Formula; Space group; System; Functional; Result
RuGa4; Im-3m; (100) surface; ML-RPBE; adsorption energy of atomic hydrogen at the GGA-RPBE level -0.3 eV
Ge6Sn2Ni; C2/m, no. 12; (010) surface; ML-RPBE; adsorption energy of atomic nitrogen at the GGA-RPBE level 0.8 eV